Rough figures, taken from calculations and perturbed at random

{"formula": "Al2O3", "case": "Hf substituting Al and migrating via a Al vacancy in the -2 charge state, θ-phase", "xc": "approximate r2SCAN", "rate-limiting migration barrier (along [0 1 0]) [eV]": 2.26}
{"formula": "4H-SiC", "case": "single Sc atom replacing Si and the Be_Si substitutional defect side by side", "xc": "approximate HSE06", "remark": "Be_Si–Sc_Si can rearrange into a lower defect", "stabilization energy of the pair in Be_Si(-2) + Sc_Si(-1) → Be_Si–Sc_Si(-3) [eV]": -0.91}
{"formula": "CaF2", "sg": "Fm-3m", "case": "Na at a Ca site next to O substituting for F", "xc": "approximate HSE06", "remark": "the host may rearrange around O_F(+2)", "equilibrium binding energy at the host's own trapped hole's level [eV]": 0.63}
{"formula": "wurtzite ZnO", "case": "one Al atom in place of a host Zn atom in the first coordination shell of a vacant O site", "xc": "approximate HSE06", "binding energy with pair and constituents neutral [eV]": -1.44}
{"formula": "α-quartz SiO2", "case": "C on Si's site next to Hf on Si's site", "xc": "approximate HSE06", "remark": "C_Si–Hf_Si can rearrange into a lower defect", "E(+1/0) − E_VBM [eV]": 1.05}
{"formula": "CuAu-I ordered InGaAs2", "sg": "P-4m2", "case": "V_As vacancy beside Te substituting for As, an ordered alloy", "xc": "approximate HSE06", "binding energy when E_F lies at the valence band's top [eV]": -0.14}
{"formula": "zinc-blende GaSb", "case": "substitutional Si on the Sb site as a nearest neighbour of a vacancy on the Ga sublattice", "xc": "approximate HSE06", "remark": "Si_Sb–v_Ga can rearrange into a lower defect", "pair binding energy for a Fermi level at mid-gap [eV]": -0.35}
{"formula": "germanium", "case": "nearest-neighbour pair of P at a site normally held by Ge and Si substituting for Ge", "xc": "approximate HSE06", "binding energy (positive if they attract) (P_Ge(+1) + Si_Ge(0) → P_Ge–Si_Ge(+1)) [eV]": -0.21}
{"formula": "BeO", "sg": "P63mc", "case": "diffusing H interstitials [-1], wurtzite", "xc": "approximate r2SCAN", "migration barrier (within the (0 0 1) plane) [eV]": 1.17}
{"formula": "BN", "case": "Sn substituting B and migrating via a B vacancy [-2], zinc-blende", "xc": "approximate r2SCAN", "activation energy for migration (in all three dimensions) [eV]": 4.35}
{"formula": "polar orthorhombic HfO2", "case": "Sc on Hf's site next to Ti on Hf's site", "xc": "approximate HSE06", "charge-neutral pair binding energy [eV]": -0.44}
{"formula": "C", "sg": "Fd-3m", "case": "substitutional Al on the C site paired with Be substituting for C at nearest-neighbour distance", "xc": "approximate HSE06", "fixed-charge binding energy for Al_C(0) + Be_C(0) → Al_C–Be_C(0) [eV]": 5.14}